Predictions of a model fitted to DFT for possibly hypothetical materials (not simulated directly)

Compound	Space group	Method	Result
PuAl4	P2/m	ML-r2SCAN	saturation magnetisation μ_0M_s 0.000 T
MgAg9In2	P4/mmm	ML-r2SCAN	interband imaginary permittivity ε″ at 3 eV 5.46